Estimated by a model fitted to DFT

Task: estimate the ML-predicted HSE06 result for Ca on Hf's site next to interstitial C in monoclinic HfO2 [P21/c] (remark: shallow levels aren't counted).
Answer: -1/-2 thermodynamic level (from VBM) 3.62 eV